formula	symmetry	method	result
Au2RhSi2	C2/m	ML-r²SCAN	volume 16.1 A^3/atom
Ti6WN8	P3m1	ML-r²SCAN	lowest of the three principal unscreened plasma energies 2.95 eV
Ta3BeZn16Rh6	R3m, no. 160	ML-r²SCAN	volume-normalized absorption cross section of a small nanosphere in water (400–700 nm) 13.6 μm²/μm³
CeCr2SiO7	P21/m, no. 11	ML-r²SCAN+U	VB1–VB2 splitting in the spin channel of the VBM 0.021 eV